rhombohedral AgAsO₃ (space group R-3, rhombohedral), temp. 300 K; ML-r2SCAN meta-GGA; lattice heat diffusivity: 1.47 mm²/s
monoclinic PaKO₃ (space group P2₁/c, monoclinic), temp. 300 K; ML-r2SCAN meta-GGA; lattice heat diffusivity: 1.13 mm²/s
NiB2O6 (space group Fmm2), at 300 K; ML-r2SCAN meta-GGA; lattice heat diffusivity: 2.71 mm²/s
MgUAl2O7 (space group P-3), at 300 K; ML-r2SCAN meta-GGA; lattice heat diffusivity: 2.79 mm²/s
monoclinic BePuNaH₆ (space group P2₁/c, monoclinic), temp. 300 K; ML-r2SCAN meta-GGA; lattice heat diffusivity: 1.25 mm²/s
trigonal ZnPbTeO₆ (space group P321, trigonal), temp. 300 K; ML-r2SCAN meta-GGA; lattice heat diffusivity: 1.73 mm²/s
tetragonal AcNaF₄ (space group I4₁/a, tetragonal), temp. 300 K; ML-r2SCAN meta-GGA; lattice heat diffusivity: 0.84 mm²/s
RbLu(SeO4)2 (space group R-3), at 300 K; ML-r2SCAN meta-GGA; lattice heat diffusivity: 0.52 mm²/s